Surrogate-model predictions for materials that may not exist (not calculations).

compound	symmetry	case	method	remark	result
SbO2F	Pnna	-	ML-r2SCAN	-	m_e* 0.4 mₑ
Im-3m K(110) on C2/c VS4(11-1)	-	-	ML-r2SCAN+rVV10	this method failed a lab check	work of separation W_sep 0.8 J m-2
monolayer InSe in contact with ZrTe₂	-	-	ML-r2SCAN+rVV10 with HSE06 band edges	this method failed a lab check	electron injection barrier 0.9 eV
phosphorus	R3̄m, rhombohedral	single molybdenum impurity atom	ML-r2SCAN+rVV10	-	E_sol relative to the pure solute element 0.8 eV
ruthenium disulfide(100) slab	Pa3̄, cubic	-	ML-r2SCAN+rVV10	-	ionization potential 5.2 eV
Cd/c-BN(001) interface	-	-	ML-r2SCAN with HSE06 band edges	this method failed a lab check	electron injection barrier 3.1 eV
Nb₄Mo₂CaIn intermetallic	Pmmm, orthorhombic	(100) facet	ML-r2SCAN	-	specific surface energy 1.7 J m-2
glassy (SnO₂)₀.₄₃₁(Al₂O₃)₀.₁₉₈(HfO₂)₀.₃₇₁	-	-	ML-r2SCAN	a learned potential made the glass	dielectric constant κ (static) 14